Machine-learning estimates, not calculations

Mo3Ga(100) (Pm-3n)/TaSi2(10-10) (P6_422) stack | ML-estimated r2SCAN+rVV10 | work per unit area to separate the interface into two free surfaces 5.1 J/m^2
TiRe(110) (Pm-3m)/Rh2S3(010) (Pbcn) stack | ML-estimated r2SCAN+rVV10 (remark: this method failed a lab check: work of separation) | work per unit area to separate the interface into two free surfaces 4.1 J/m^2
Be(0001)–Co-ended FeSi-type CoSi(111) interface | ML-estimated r2SCAN+rVV10 (remark: this method has passed no lab check, and failed one on pairs that react) | reversible work per unit area to separate the interface into two free surfaces 2.9 J/m^2
Fm-3m TiN(100) on I41md NbAs(001) | ML-estimated r2SCAN+rVV10 | work per unit area to separate the interface into two free surfaces 2.9 J/m^2
BaZrO3(100) (Pm-3m)/ZnSb(010) (Pbca) stack | ML-estimated r2SCAN+rVV10 | work per unit area to separate the interface into two free surfaces 0.6 J/m^2
PdAs2(110) (Pa-3)/Ni3Ge(110) (Pm-3m) stack | ML-estimated r2SCAN+rVV10 | work per unit area to separate the interface into two free surfaces 3.3 J/m^2
SrMg(100) (Pm-3m)/Cu3Al(001) (Pmmn) stack | ML-estimated r2SCAN+rVV10 | work per unit area to separate the interface into two free surfaces 2.3 J/m^2
Pm-3m LaPb3(110) on Fm-3m Fe3Al(100) | ML-estimated r2SCAN+rVV10 | work per unit area to separate the interface into two free surfaces 2.2 J/m^2
P63/mmc Be(0001) on P-3m1 SiTe2(10-10) | ML-estimated r2SCAN+rVV10 | work per unit area to separate the interface into two free surfaces 0.7 J/m^2
Sc2C(01-11) (P-3m1)/TiGe2(111) (Fddd) stack | ML-estimated r2SCAN+rVV10 | work per unit area to separate the interface into two free surfaces 2.4 J/m^2
Fm-3m ErSb(100) on Fd-3m LaNi2(111) | ML-estimated r2SCAN+rVV10 | work per unit area to separate the interface into two free surfaces 1.7 J/m^2
C2/m TaAs2(10-1) on Im-3m Fe(100) | ML-estimated r2SCAN+rVV10 | work per unit area to separate the interface into two free surfaces 2.7 J/m^2
PdGa(111) (P2_13)/HoHg(111) (Pm-3m) stack | ML-estimated r2SCAN+rVV10 | work per unit area to separate the interface into two free surfaces 3.1 J/m^2
I4mm BaSrTi2O6(110) [perovskite (100)] on I4/mmm SnF4(001) | ML-estimated r2SCAN+rVV10 | work per unit area to separate the interface into two free surfaces 0.7 J/m^2
Ir3Si4(100) (Pnma)/NbN(10-11) (P-6m2) stack | ML-estimated r2SCAN+rVV10 | work per unit area to separate the interface into two free surfaces 3.7 J/m^2
TaN(100) (Fm-3m)/AlInAs2(100) (P-4m2) [zincblende (110)] stack | ML-estimated r2SCAN+rVV10 (remark: this method failed a lab check: work of separation) | work per unit area to separate the interface into two free surfaces 1.2 J/m^2
PrMg2(110) (Fd-3m)/TaSb2(001) (C2/m) stack | ML-estimated r2SCAN+rVV10 | work per unit area to separate the interface into two free surfaces 2.6 J/m^2
BaBiO3(111) (C2/m)/MgRh2O4(110) (Fd-3m) stack | ML-estimated r2SCAN+rVV10 | work per unit area to separate the interface into two free surfaces 2.3 J/m^2
PbTe(110) (Fm-3m)/SnO2(100) (P4_2/mnm) stack | ML-estimated r2SCAN+rVV10 | work per unit area to separate the interface into two free surfaces 0.9 J/m^2
Pm-3m Ni3Si(111) on Pm-3m TiRu(111) | ML-estimated r2SCAN+rVV10 | work per unit area to separate the interface into two free surfaces 4.3 J/m^2
Y2BiO2(101) (I4/mmm)/LaOS(110) (Cmce) stack | ML-estimated r2SCAN+rVV10 (remark: this method failed a lab check: work of separation) | work per unit area to separate the interface into two free surfaces 2 J/m^2
LaNi2(100) (Fd-3m)/SrHg(110) (Pm-3m) stack | ML-estimated r2SCAN+rVV10 | work per unit area to separate the interface into two free surfaces 1.7 J/m^2
Imma NiFe2O4(100) [spinel (110)] on Pnma SrSnO3(001) | ML-estimated r2SCAN+rVV10 | work per unit area to separate the interface into two free surfaces 3.1 J/m^2
InAs(111)A (F-43m)/C(111) (Fd-3m) stack | ML-estimated r2SCAN+rVV10 | work per unit area to separate the interface into two free surfaces 2.8 J/m^2